Estimates, from a fitted model

Table. ML-estimated modulus of rigidity [gigapascals].
Zr2Cu12Ge10C is 61
Ba3Li2Nd2Zr2O11 is 58
Yb6GdH3O12 is 59
H2Pb is 9
AlAu2 is 36
vanadium pentachloride is 5.7
HfZnNi2 is 49
Zr2Er2O7 is 90
MgP4Ir2O15 is 44
Y0.94Er0.06C0.98 (space group Fm-3m) is 67
molybdenum monocarbide (space group #187) is 250
Yb3NbO7 is 75
Al2In3F15 is 35
Y(FeSi)6 (space group #191) is 110
Ir0.2Li16.22Si4 is 21
TbCr2C is 69
AuIr6Sn6 is 65
ScAl2.85Ga0.15 is 66
Zn2Ge (space group Fm-3m) is 34
cesium orthovanadate is 11
Rh6Si5 is 90
Ti2FeMo2CS5 is 62
Hf2AlN is 110
BaKF3 (space group #221) is 19
SmAlIr is 39
Ga0.995Fe0.005HSe2 is 18
Nb2AlN is 110
FeAsO3 is 34
Zn2GeS4 (space group R-3) is 25
Li2CuGeO4 is 43
Mo3O2 is 100
Cr2NiC is 100